Crystal  Method  Remark  Conduction band offset Ec(second layer) − Ec(first layer) [eV]
In0.25Ga0.75As/In0.75Ga0.25As0.1875P0.8125 grown on AlP(001)  ML-HSE06 + SOC  this method failed a lab check  0.0
GaAs0.5625P0.3125Sb0.125/Ge grown on GaAs(001)  ML-HSE06 + SOC  this method failed a lab check  -0.1
In0.125Ga0.875As0.6875P0.3125/Ge grown on Si(001)  ML-HSE06 + SOC  this method failed a lab check  0.0
InAs0.5625Sb0.4375/AlSb grown on InSb(001)  ML-HSE06 + SOC  this method failed a lab check  1.2